ML-r2SCAN gives Sr₅P₃O₁₂F in P6₃/m an estimated band gap volume deformation potential of -5.90 eV.
ML-r2SCAN gives Be₂Mn₂As₉P in P2/c an estimated band gap volume deformation potential of 1.53 eV.
ML-r2SCAN+U gives Ga₂Y₅O₁₂ in P1 an estimated band gap volume deformation potential of 0.52 eV.
ML-r2SCAN predicts that MgLaH₅ in Cmcm has an estimated band gap volume deformation potential of 0.87 eV.